Surrogate-model predictions

Formula, Method, Remark, Interfacial work of separation [J m-2]
P63/mmc Pt2Si3(0001) on C2/m MnPS3(001), ML-r2SCAN+rVV10, this method failed a lab check: work of separation, 0.67
orthorhombic Sr3GeO (100) with a B2 HoHg (110) overlayer, ML-r2SCAN+rVV10, this method failed a lab check: work of separation, 1.28